Properties predicted by machine learning (not calculations)

ML-r2SCAN+rVV10 with HSE06 band edges run on LaPt2(110)/tin monoxide (001) (remark: this method failed a lab check) finished: p-SBH = 0.32 eV
ML-DFT (r2SCAN) run on orthorhombic Sc2InGa [Pmma] finished: total solar absorptance of an opaque surface = 42.4 %